Surrogate-model predictions

Pb(111) on HfN(110) (rock salt structure) by ML-r²SCAN+rVV10 (remark: this method has passed no lab check, and failed one on pairs that react) → work of separation W_sep 1.99 J/m2
Al(100) on a ScAl₃(100) substrate by ML-r²SCAN+rVV10 → work of separation W_sep 2.59 J/m2
P4/mmm CoPt(100) on Fddd Sc2S3(001) by ML-r²SCAN+rVV10 (remark: this method failed a lab check: work of separation) → work of separation W_sep 1.86 J/m2
W₂B(101) on a TaN(11-20) [P-6m2] substrate by ML-r²SCAN+rVV10 → work of separation W_sep 4.76 J/m2
HgPo(100) on a V₂B₃(111) substrate by ML-r²SCAN+rVV10 → work of separation W_sep 1.61 J/m2
I4/mcm Pt3Ge(112) on P63mc ZnO(11-20) by ML-r²SCAN+rVV10 (remark: this method failed a lab check: work of separation) → work of separation W_sep 1.63 J/m2
Ti₂GaC(0001) on a rhombohedral LaAlO₃(11-20) substrate by ML-r²SCAN+rVV10 (remark: this method failed a lab check: work of separation) → work of separation W_sep 2.51 J/m2
Ca₂PI(10-14) on a MnO(100) substrate by ML-r²SCAN+rVV10 → work of separation W_sep 0.67 J/m2
TaP(101) on a HfTe₂(0001) substrate by ML-r²SCAN+rVV10 → work of separation W_sep 0.52 J/m2
Hf₂S(0001) on a NaTmS₂(10-14) substrate by ML-r²SCAN+rVV10 (remark: this method failed a lab check: work of separation) → work of separation W_sep 2.02 J/m2
Co₂Al₉(001) on a BaMg₂As₂(10-11) substrate by ML-r²SCAN+rVV10 (remark: this method failed a lab check: work of separation) → work of separation W_sep 1.07 J/m2
Pm-3m ScRh3(111) on Fm-3m Rb2O(111) by ML-r²SCAN+rVV10 (remark: this method failed a lab check: work of separation) → work of separation W_sep 0.56 J/m2